Approximate values from a learned model for known or invented materials (not calculations):

At the ML-r2SCAN+rVV10 level, TlSnBrF2 (space group No. 11) shows a m_e* of 0.6 m_0.
At the ML-r2SCAN, quasi-harmonic to first order level, CaNi2Si (space group No. 194) shows a r2SCAN-calculated average linear thermal expansivity at room temperature of 12 ×10⁻⁶ K⁻¹.